- CdSi3/HfO2 gate stack: ML-DFT (r2SCAN) (remark: a learned potential made the glass; this method failed a lab check) effective work function 3.71 eV
- largely disordered Ta3Lu/Al2O3 gate stack: ML-DFT (r2SCAN) (remark: a learned potential made the glass; this method failed a lab check) effective work function 3.60 eV
- crystalline AlSn/HfO2 gate stack: ML-DFT (r2SCAN) (remark: a learned potential made the glass; this method failed a lab check) effective work function 3.63 eV
- Mo3Sc/SiO2 gate stack: ML-DFT (r2SCAN) (remark: a learned potential made the glass; this method failed a lab check) effective work function 3.54 eV
- crystalline Pt3W on amorphous ZrO2 with 4.5 O/nm² between them: ML-DFT (r2SCAN) (remark: a learned potential made the glass; this method failed a lab check) effective work function 5.22 eV
- Ti3Mo/Al2O3 gate stack: ML-DFT (r2SCAN) (remark: a learned potential made the glass; this method failed a lab check) effective work function 3.72 eV
- Cr3Tc on amorphous SiO2: ML-DFT (r2SCAN) (remark: a learned potential made the glass; this method failed a lab check) effective work function 4.06 eV
- largely disordered AuHf/Al2O3 gate stack: ML-DFT (r2SCAN) (remark: a learned potential made the glass; this method failed a lab check) effective work function 3.76 eV
- Sn3Hf/Al2O3 gate stack, with 7 interfacial O atoms per nm²: ML-DFT (r2SCAN) (remark: a learned potential made the glass; this method failed a lab check) effective work function 4.65 eV
- crystalline Ru3Sc/HfO2 gate stack, with 2 interfacial O atoms per nm²: ML-DFT (r2SCAN) (remark: a learned potential made the glass; this method failed a lab check) effective work function 4.15 eV
- BeY/Al2O3 gate stack, with 4.5 interfacial O atoms per nm²: ML-DFT (r2SCAN) (remark: a learned potential made the glass; this method failed a lab check) effective work function 3.23 eV
- Pb3Co/HfO2 gate stack: ML-DFT (r2SCAN) (remark: a learned potential made the glass; this method failed a lab check) effective work function 4.17 eV